Estimates, from a fitted model

ML-estimated average atomic volume [Å³/atom]:
K2Mn2Sb2O7F2, 14.58
HoPt3C, 15.23
H4IN, 14.35
Ge3N17Pr9Se6Si6, 16.25
C5H5MnO6, 10.45
Ce3In11Cu, 24.9
RbLa5N2Br10, 30.0
K2VCuSe3.96S0.04 (Fddd), 27.4
Nd3HgAlS7, 22.7
Ca7Ge2H6O14, 11.97
Gd2As2Zn3Co2Sb4, 20.9
As2Er, 21.1
Ba3InBr3F6 (P6_3/m), 21.5
Ni5Sn4, 15.84
Cs3TlCl6, 34.7
LaAsSe (Pnma), 25.2
Ag12Pt7, 16.03
SrCuMo2O8, 14.59
SrGeSnSe5, 27.9
As4Zn5, 20.2
FeH5C6O2F2, 10.67
TlH, 19.06
K2LuC2O6F, 14.11
rubidium magnesium phosphate, 15.12
F2O4SSr2, 13.84
Mg3V2Te2O14, 11.97
CuIn3P2Se2, 24.8
ClAgH3Pt2Br3O4, 17.07
K6V2S5O23, 14.99
La5Hf2AgS5O7, 17.92
SbMoCoS5, 20.5
SrAgBi7O12, 16.57